Ge3W2 [C2/m] sample notes — ML-estimated room-temperature resistivity should be 44 μΩ·cm.